| Formula | Space group | Functional | Rigidity modulus [GPa] |
|---|---|---|---|
| rhombohedral Sn₂GeBr₆ | R-3 | ML-r2SCAN+rVV10 | 7.6 |